ML estimates for materials that may not exist (not simulated directly)

compound, space group, theory, elastic constant (C12) [GPa]
Rh₂Ag₁₃Sc₆Zr₃, I4/m, ML-DFT (r2SCAN), 92
LiCo2TeO6, P1, ML-r²SCAN+U, 110